* cubic Bi2Ge2O7 (Fd-3m, No. 227): ML-DFT-HSE06 estimated bandgap 3.88 eV
* a-SiO2/a-HfO2 (oxide layer: 50% V + 50% Ge): ML-DFT-r2SCAN (remark: a learned potential made the glass; this method failed a lab check; the HfO2 is largely crystalline) Vth change -0.169 V
* monolayer h-BN on CoSi2(110): ML-r2SCAN+rVV10 unrelaxed work of adhesion 0.32 J/m²
* InGaAs (In fraction 0.9375)–In0.25Al0.3125Ga0.4375As heterointerface on a (110) Al0.5625Ga0.4375As substrate: ML-HSE06 with spin–orbit coupling (remark: this method failed a lab check) conduction band offset of In0.25Al0.3125Ga0.4375As with respect to In0.9375Ga0.0625As 0.69 eV
* monoclinic Tl2SrAs2O7 (C2, No. 5): ML-DFT-HSE06 estimated bandgap 4.53 eV
* (001) monoclinic cesium potassium hydride Cs5KH6 surface (C2/m, No. 12): ML-DFT-r2SCAN VBM depth below vacuum 3.23 eV
* rhombohedral zinc beryllium selenide ZnBe2Se3 (R3m, No. 160): ML-r2SCAN+rVV10 estimated bandgap 2.84 eV
* tetragonal Nd-Ga-Pd-Au compound NdGa3Pd3Au5 (P-4m2, No. 115): ML-DFT-r2SCAN E_f -0.50 eV per atom